Neural-network predictions for known or invented materials.

| crystal | functional | remark | threshold voltage shift [V] |
|---|---|---|---|
| amorphous SiO₂/HfO₂ stack with an oxide layer whose cations are 75% gadolinium and 25% boron | ML-r²SCAN | a learned potential made the glass; this method failed a lab check; the HfO2 is largely crystalline | -0.365 |
| amorphous SiO2/HfO2 with an oxide layer of 75% Pr and 25% Ga | ML-r²SCAN | a learned potential made the glass; this method failed a lab check; the HfO2 is largely crystalline | -0.487 |
| amorphous SiO₂/HfO₂ stack with a layer of thorium oxide | ML-r²SCAN | a learned potential made the glass; this method failed a lab check; the HfO2 is largely crystalline | -0.413 |
| amorphous SiO₂/HfO₂ stack with an oxide layer whose cations are 75% boron and 25% tin | ML-r²SCAN | a learned potential made the glass; this method failed a lab check; the HfO2 is largely crystalline | -0.125 |
| amorphous SiO2/HfO2 with an oxide layer of 75% Si and 25% Mo | ML-r²SCAN | a learned potential made the glass; this method failed a lab check; the HfO2 is largely crystalline | -0.151 |
| amorphous SiO₂/HfO₂ stack with an oxide layer whose cations are 75% tantalum and 25% phosphorus | ML-r²SCAN | a learned potential made the glass; this method failed a lab check; the HfO2 is largely crystalline | -0.307 |
| amorphous SiO2/HfO2 with an oxide layer of 50% P and 50% Mo | ML-r²SCAN | a learned potential made the glass; this method failed a lab check; the HfO2 is largely crystalline | -0.364 |
| amorphous SiO2/HfO2 with an oxide layer of 75% W and 25% Ce | ML-r²SCAN | a learned potential made the glass; this method failed a lab check; the HfO2 is largely crystalline | -0.393 |
| amorphous SiO₂/HfO₂ stack with an oxide layer whose cations are 75% scandium and 25% tellurium | ML-r²SCAN | a learned potential made the glass; this method failed a lab check; the HfO2 is largely crystalline | -0.282 |
| amorphous SiO₂/HfO₂ stack with a layer of terbium oxide | ML-r²SCAN | a learned potential made the glass; this method failed a lab check; the HfO2 is largely crystalline | -0.410 |
| amorphous SiO2/HfO2 with an oxide layer of 75% Dy and 25% Na | ML-r²SCAN | a learned potential made the glass; this method failed a lab check; the HfO2 is largely crystalline | -0.805 |
| amorphous SiO₂/HfO₂ stack with an oxide layer whose cations are 50% calcium and 50% phosphorus | ML-r²SCAN | a learned potential made the glass; this method failed a lab check; the HfO2 is largely crystalline | -0.561 |